Formula  Space group  Case  Theory  Remark  Result
Al2GeSe4  P-3m1  neutral missing selenium atom, Se-rich regime  ML-r2SCAN+rVV10  -  formation energy 2.6 eV
a-SiO2/ZrO_x/a-HfO2 (10.9×10¹⁴ Zr atoms/cm² in the interlayer)  -  -  ML-r²SCAN  a learned potential made the glass; this method failed a lab check; the HfO2 is largely crystalline  ΔVth -0.09 V
K3Nd(PO4)2  P21/m  -  ML-r²SCAN  -  electron effective mass 1.0 mₑ
amorphous Sb0.14Te0.37Se0.49  -  -  ML-r2SCAN+D3  a learned potential made the glass  predicted bandgap without tail states 1.0 eV
CsKGeS3  C2/m  -  ML-r2SCAN+rVV10  -  hole eff. mass 3.1 mₑ
K5Mn2Fe6Ag3Cl30  Pnma  -  ML-r2SCAN+U+rVV10  -  hole eff. mass 10 mₑ
Cu5TaO6 (copper tantalum oxide)  P-1  -  ML-r²SCAN  -  bulk elastic modulus 109 GPa
TaO2(110)/ZnAl2O4(100)  -  -  ML-r2SCAN+rVV10 with HSE06 band edges  this method failed a lab check  electron barrier height 2.0 eV
CeCu2Sn2  P4/nmm  -  ML-r²SCAN  -  predicted energy band gap 0.0 eV
PbTi3O7  P21/m  interstitial Fe, in the growth that favours it most  ML-r2SCAN with HSE06 band edges  further charges may be stable  formation energy with the Fermi level at midgap 0.2 eV
FeCoP (iron cobalt phosphide)  P-62m  (30-32) surface plane  ML-r²SCAN  -  surface energy γ 1.9 J m-2
Sr3Si2N2  Pmm2  -  ML-r2SCAN+rVV10, from the Fermi surface  -  ⟨ħω_p⟩ 2.6 eV